# ML estimates for materials that may not exist (not first-principles results)

When the crystalline Rh3Ti–amorphous SiO2 interface is calculated with ML-r²SCAN (remark: a learned potential made the glass; this method failed a lab check), the effective work function is 4.51 eV.
We ran ML-r²SCAN on the crystalline CdPt–amorphous ZrO2 interface, interfacial oxygen 4.5 nm⁻² (remark: a learned potential made the glass; this method failed a lab check) and found that its effective work function is 5.42 eV.
When the Ga3Cr–amorphous HfO2 interface is calculated with ML-r²SCAN (remark: a learned potential made the glass; this method failed a lab check), the effective work function is 3.83 eV.
When Nb3Au on amorphous HfSiO4 is calculated with ML-r²SCAN (remark: a learned potential made the glass; this method failed a lab check), the effective work function is 4.22 eV.